Estimates, from a fitted model

Columns: ML-estimated modulus of compression [GPa]; ML-estimated hardness [GPa]; ML-estimated Debye temperature [kelvin]; ML-estimated volume per atom [Å^3]
Yb0.75Sm0.25O | 120, 7.2, 355, 14.72
RbEu(NiAs)4 | 48, 3.73, 206, 19.35
Al2(CoSi)3 | 170, 11.1, 585, 12.81
HoPSe4 | 35, 1.91, 195, 26.2
MnPdF4 | 79, 3.39, 313, 13.40
TiNbTlC | 160, 3.76, 368, 15.37
PN0.97C0.03 | 50, 8.4, 498, 14.31
HfPRh | 210, 8.2, 379, 14.92
Co0.997Al1.998Cr0.002Zn0.003O4 | 220, 15.9, 758, 9.53
Fe0.94Os0.06Te0.92 | 35, 1.97, 190, 21.3
In1.7Cu0.2Se2.8 | 35, 1.92, 188, 27.5
SbAsSSe2 | 28, 0.66, 190, 25.0
CrSbTe3 | 35, 1.67, 178, 28.1
YAg4 | 90, 1.59, 234, 19.10
In2NiO4 | 180, 8.3, 409, 12.01
ZrAlFeRh | 180, 8.1, 467, 14.60
NaTe | 18, 0.62, 170, 32.0
In0.1348Cr0.4042Nb3Te4 | 74, 3.40, 220, 23.9
MnV2O7 | 52, 5.6, 406, 13.73
AlSb3As4O13 | 32, 3.11, 283, 15.37
Mn2Ni3S3O13 | 77, 4.99, 460, 11.46
Sr2MgTi2O7 | 150, 10.0, 556, 12.00
LaBi2 | 53, 1.62, 157, 32.0
LiIn(CO3)2 | 76, 3.19, 483, 10.20
Cd2CoH6 (Fm-3m) | 56, 2.15, 308, 8.78
SnAs2 | 51, 2.32, 241, 23.0
Ca0.23Gd0.34F2.77 | 25, 1.84, 237, 15.97
YGe12Ru4 (Im-3) | 130, 7.1, 378, 16.98
VGaS4 (P-1) | 26, 2.72, 251, 22.2
Mg2CuSe3 | 58, 1.49, 246, 22.1
YSiNi3Ir | 180, 9.6, 384, 14.34
ordered Rb0.5Li0.5NH2 | 20, 2.04, 330, 11.31